Surrogate-model predictions

1. α-quartz SiO2 (P3221), Ca on Si's site next to Ge on Si's site: ML-estimated HSE (remark: shallow levels aren't counted) transition level below conduction band (+2/+1) 7.66 eV
2. tungstenite (tungsten disulfide) (P63/mmc, hexagonal), Na on the W site paired with Lu on the W site (Na_{W}–Lu_{W}): ML-HSE (remark: shallow levels aren't counted) transition level above valence band (-1/-2) 0.37 eV
3. β-silicon nitride, Be interstitial defect paired with Cd on the Si site (Be_{i}–Cd_{Si}): ML-estimated HSE (remark: shallow levels aren't counted) transition level above valence band (0/-2) 4.74 eV
4. zinc telluride, P on the Zn site paired with Li on the Zn site (P_{Zn}–Li_{Zn}): ML-estimated HSE (remark: shallow levels aren't counted) transition level above valence band (0/-2) 1.54 eV
5. IGZO (P2/m, monoclinic), Te on the O site paired with Be on the Zn site (Te_{O}–Be_{Zn}), an ordered alloy: ML-predicted HSE binding energy (positive if they attract) (Be_Zn(0) + Te_O(+4) → Be_Zn–Te_O(+4)) 1.37 eV
6. aluminum arsenide, Fe interstitial defect paired with C on the As site (Fe_{i}–C_{As}): ML-HSE (remark: shallow levels aren't counted) transition level above valence band (0/-1) 1.55 eV
7. wurtzite GaN (P63mc), Ge on Ga's site next to Zr on Ga's site: ML-HSE binding energy (positive if they attract) (Fermi level at the valence band's top) -0.42 eV
8. zinc-blende boron arsenide, interstitial Ca diffusion, doubly positive: ML-estimated r²SCAN migration barrier 1.82 eV
9. hexagonal La2O3 (P-3m1), C on La's site next to N on O's site: surrogate HSE binding energy (positive if they attract) (C_La(+1) + N_O(+4) → C_La–N_O(+5)) 1.84 eV
10. gallium antimonide, diffusion of the Ni_{Ga}-V_{Ga} complex, net charge 0: ML-predicted r²SCAN migration barrier 1.51 eV
11. h-BN (P63/mmc), Ca on B's site next to Cl on N's site: ML-HSE (remark: shallow levels aren't counted) transition level below conduction band (0/-1) 0.7 eV
12. monoclinic zirconium dioxide, Li interstitial defect paired with a Zr vacancy (Li_{i}–V_{Zr}): ML-predicted HSE (remark: shallow levels aren't counted) transition level above valence band (+1/-1) 1.56 eV